# Estimates from a network trained on simulations for materials that may not exist

BaRhSn (space group P4/nmm) by ML-r²SCAN → plasma energy 2.87 eV
Zn2Au3Cu2 (space group C2/m) by ML-r²SCAN → plasma energy 7.80 eV